La3CuO2S3 in Pnma, (013) surface, from the bulk band edges
functional: ML-HSE
ionization potential (IP): 4.65 eV

ZnScInO4 in Imma, (121) surface, from the bulk band edges
functional: ML-HSE
ionization potential (IP): 7.10 eV

BiCaO3 in P21/m, (121) surface, from the bulk band edges
functional: ML-HSE
ionization potential (IP): 5.97 eV

monoclinic V2O3, (100) surface, from the bulk band edges
functional: ML-HSE
ionization potential (IP): 4.91 eV

Ga4GeS4 in Pa-3, (100) surface, from the bulk band edges
functional: ML-HSE
ionization potential (IP): 6.41 eV

ZnWO4 in Pnma, (013) surface, from the bulk band edges
functional: ML-HSE
ionization potential (IP): 8.90 eV

dittmarite-type KNiPO4·H2O, (010) surface, from the bulk band edges
functional: ML-r2SCAN+U
ionization potential (IP): 4.87 eV

MgBeSi2P4 in I-42m, (001) surface, from the bulk band edges
functional: ML-r2SCAN+rVV10
ionization potential (IP): 5.51 eV